Estimated by a model fitted to DFT

{"formula": "rubidium chloride (100) (Fm-3m) with a titanium trisulfide (101) (P21/m) overlayer", "xc": "surrogate r2SCAN+rVV10", "W_sep [J m-2]": 0.21}